Sr3MoTe5 (space group P63/mcm) by ML-r2SCAN meta-GGA -> CIELAB lightness L* 63.1
Lu2ZnGe (space group #11) by ML-r2SCAN meta-GGA -> CIELAB lightness L* 72.0
YRu2MgSe (space group I4mm) by ML-r2SCAN meta-GGA -> CIELAB lightness L* 75.6
LaSc3SnB (space group #63) by ML-r2SCAN meta-GGA -> CIELAB lightness L* 74.4
Ga4Zn3Al (space group I4/mmm) by ML-r2SCAN meta-GGA -> CIELAB lightness L* 95.2
CaYAu4Zn2 (space group #123) by ML-r2SCAN meta-GGA -> CIELAB lightness L* 91.3
Ti2WSi6 (space group #180) by ML-r2SCAN meta-GGA -> CIELAB lightness L* 75.8
TaCr2NiGeIr (space group Immm) by ML-r2SCAN meta-GGA -> CIELAB lightness L* 79.3
Ca2NiGa2 (space group #12) by ML-r2SCAN meta-GGA -> CIELAB lightness L* 80.9
Lu3FeNi2 (space group #123) by ML-r2SCAN meta-GGA -> CIELAB lightness L* 73.5
Ba3Mg3IrCuZn (space group #174) by ML-r2SCAN meta-GGA -> CIELAB lightness L* 80.0
In2MgIr2 (space group #12) by ML-r2SCAN meta-GGA -> CIELAB lightness L* 76.7
IrCuZn11 (space group #12) by ML-r2SCAN meta-GGA -> CIELAB lightness L* 82.0
SrZn2Mn6 (space group P4/mmm) by ML-r2SCAN meta-GGA -> CIELAB lightness L* 76.7
Ca2Pt2ZnSn3 (space group #8) by ML-r2SCAN meta-GGA -> CIELAB lightness L* 76.5
Zr8Ce3Co4 (space group #12) by ML-r2SCAN meta-GGA -> CIELAB lightness L* 80.5
Sr2Zn3In (space group #69) by ML-r2SCAN meta-GGA -> CIELAB lightness L* 84.3
Cu2SiGe2Pt (space group #123) by ML-r2SCAN meta-GGA -> CIELAB lightness L* 84.1
Pr2LaB (space group #25) by ML-r2SCAN meta-GGA -> CIELAB lightness L* 80.9
SrZr9Nb2Zn9Rh15 (space group #123) by ML-r2SCAN meta-GGA -> CIELAB lightness L* 75.9
TiPtLaIn (space group #140) by ML-r2SCAN meta-GGA -> CIELAB lightness L* 77.7
Zr2Mn3Al2Cu12 (space group C2/m) by ML-r2SCAN meta-GGA -> CIELAB lightness L* 80.6
Y5Sb4Se (space group #47) by ML-r2SCAN+rVV10 -> CIELAB lightness L* 67.3
ordered Ag2In2.5Ga0.5 (space group #12) by ML-r2SCAN meta-GGA -> CIELAB lightness L* 92.8
Ca2Mg2ZnAg2P (space group #10) by ML-r2SCAN meta-GGA -> CIELAB lightness L* 78.0
ZrU2Ge4Mo5Rh4 (space group #129) by ML-r2SCAN meta-GGA -> CIELAB lightness L* 80.1
MgPdPtGa (space group P4mm) by ML-r2SCAN meta-GGA -> CIELAB lightness L* 79.6
CaY5In6 (space group #65) by ML-r2SCAN meta-GGA -> CIELAB lightness L* 82.2
LaPa2Nb4Ni2Ir (space group P3m1) by ML-r2SCAN meta-GGA -> CIELAB lightness L* 82.2
Sr2RhLa3Si4 (space group P-4m2) by ML-r2SCAN meta-GGA -> CIELAB lightness L* 74.4
LaPbGe (space group #187) by ML-r2SCAN meta-GGA -> CIELAB lightness L* 77.9
Pt2AlCu (space group P4/mmm) by ML-r2SCAN meta-GGA -> CIELAB lightness L* 80.8